Machine-learning estimates, not calculations

crystal  functional  interfacial work of separation [J/m²]
hexagonal Zn(101̄0) deposited on tetragonal CuAl₂(101)  surrogate r²SCAN+rVV10  2.09